# ML estimates for materials that may not exist

With ML-DFT-HSE06, we obtain for the barium gallium oxide Ba₂Ga₂O₅ (P4/mmm) an optical dielectric constant of 3.98. Calculations on NaCl₂PO₃ (Pna2₁) with ML-DFT-HSE06 yield an optical dielectric constant of 2.27. With ML-r²SCANh, we obtain for Ga2Al3Sb5 (Cmc21) an optical dielectric constant of 11.2. Calculations on Na₂GaBO₄ (I-4) with ML-DFT-HSE06 yield an optical dielectric constant of 2.69. With ML-DFT-HSE06, we obtain for the yttrium bismuth oxide Y₃BiO₇ (P-1) an optical dielectric constant of 4.14. Calculations on AuTe2I (P21/c) with ML-DFT-r2SCAN yield an electronic contribution to the dielectric constant from r2SCAN of 14.6. With ML-DFT-r2SCAN, we obtain for AlAg₂BTe₂S₂ (I-4) an electronic contribution to the dielectric constant from r2SCAN of 7.56. Calculations on CuGeF₆ (P-1) with ML-r²SCAN and HSE06 yield an optical dielectric constant of 2.23.